{"compound": "TiAuAl₂", "space_group": "P4/mmm, #123", "method": "ML-DFT-r2SCAN", "optical dielectric constant (imaginary part, 633 nm)": 17.1}
{"compound": "Ba₂Sr₃CaMg₆", "space_group": "Fm3̄m, #225", "method": "ML-DFT-r2SCAN", "optical dielectric constant (imaginary part, 633 nm)": 11.9}
{"compound": "La₂Al₃Cr₆SbTe", "space_group": "P6̄m2, #187", "method": "ML-DFT-r2SCAN", "optical dielectric constant (imaginary part, 633 nm)": 17.4}
{"compound": "SrRhTiIr₂", "space_group": "I4̄m2, #119", "method": "ML-DFT-r2SCAN", "optical dielectric constant (imaginary part, 633 nm)": 23.1}
{"compound": "Sr₂Pd₄Zn₃Sb", "space_group": "P4̄m2, #115", "method": "ML-DFT-r2SCAN", "optical dielectric constant (imaginary part, 633 nm)": 13.8}
{"compound": "TiAuPt2", "space_group": "F-43m", "method": "ML-DFT-r2SCAN", "optical dielectric constant (imaginary part, 633 nm)": 26.1}
{"compound": "La₃Sc₂Ga₃", "space_group": "P6̄2m, #189", "method": "ML-DFT-r2SCAN", "optical dielectric constant (imaginary part, 633 nm)": 23.3}
{"compound": "Sr2ZnNi2GePd2", "space_group": "P63/mmc", "method": "ML-DFT-r2SCAN", "optical dielectric constant (imaginary part, 633 nm)": 12.4}